crystal, method, density [g/cm³]
amorphous Ge41Se35Si24, an ML model of a learned potential, 4.16
amorphous Ge35Sb8Ga5Se52, an ML model of a learned potential, 4.78
amorphous Se59Ge25As10Sb6, an ML model of a learned potential, 4.35
amorphous Si0.58Ti0.42O1.33N0.44, an ML model of a learned potential, 3.12
amorphous Si0.88Sr0.12O1.51N0.25, an ML model of a learned potential, 2.65
amorphous Al0.51Si0.4Sr0.09O1.53N0.08, an ML model of a learned potential, 2.80
amorphous Ta0.51Si0.49O1.67N0.39, an ML model of a learned potential, 4.98
amorphous Se65As35, an ML model of a learned potential, 4.23
amorphous Si87Al13 oxynitride with 40% N, an ML model of a learned potential, 2.67
amorphous S42Si25Ge15Se12Ga6, an ML model of a learned potential, 2.66
amorphous Se45Ge31As13Si11, an ML model of a learned potential, 4.24
amorphous Se70As16Sb14, an ML model of a learned potential, 4.62
amorphous Si44Ta42La14 oxide, an ML model of a learned potential, 4.97
amorphous S75Sr14Ta11 oxide, an ML model of a learned potential, 3.54
amorphous Si67Mg33 oxynitride with 21% N, an ML model of a learned potential, 2.63
amorphous SiO2-La2O3 (molar ratio 87:13), an ML model of a learned potential, 3.17